formula & symmetry & system & functional & site-exchange energy for two neighboring atoms [eV] \\
\hline
monoclinic Rh6Pt3Zn & P2_1/m & Pt–Zn antisite pair, charge: 0 & ML-r²SCAN & -0.2 \\
cubic ordered Mg0.75Zn0.25Se & P-43m & Mg–Zn antisite pair, charge: 0 & ML-r2SCAN+rVV10 & -0.1 \\
rhombohedral Ba3CaIrO6 & R-3c & Ca–Ba antisite pair, charge: 0 & ML-r²SCAN & 1.2 \\
rhombohedral SrLi3CuMo2S8 & R-3 & Sr–Li antisite pair, charge: 0 & ML-r²SCAN & 1.2 \\
monoclinic La3Sc3InGa3O12 & Cc & Sc–In antisite pair, charge: 0 & ML-r²SCAN & 1.8 \\
monoclinic BeB4O6(OH)2 & P2_1 & H–Be antisite pair, charge: 0 & ML-r²SCAN & 1.6 \\
CuPS3 & P42/mnm & P and S on each other's sites, charge: 0 & ML-r2SCAN+rVV10 & 3.4 \\
Ba4Mg2Zn17Cu9 & Pmm2 & Cu and Zn on each other's sites, charge: 0 & ML-r²SCAN & -0.2 \\
monoclinic Ni5Rh5Pt2 & C2/m & Rh–Pt antisite pair, charge: 0 & ML-r²SCAN & -0.2 \\
trigonal Bi4SnTe7 & P-3m1 & Bi–Sn antisite pair, charge: 0 & ML-r2SCAN+rVV10 & 0.0 \\
orthorhombic CaCu2 & Pmma & Cu–Ca antisite pair, charge: 0 & ML-r²SCAN & 2.3 \\
Ag2ZnSiTe4 & I-42m & Ag and Zn on each other's sites, charge: 0 & ML-r2SCAN+rVV10 & 0.1 \\
cubic Zr6Mg7Al16 & Fm-3m & Al–Mg antisite pair, charge: 0 & ML-r²SCAN & 0.4 \\
trigonal Ca3In3TaSi2O14 & P321 & In–Si antisite pair, charge: 0 & ML-r²SCAN & 2.3 \\
tetragonal Sc3Al & P-4m2 & Al–Sc antisite pair, charge: 0 & ML-r²SCAN & 1.1 \\
rhombohedral As2Te3 & R-3m & As–Te antisite pair, charge: 0 & ML-r2SCAN+rVV10 & 0.5 \\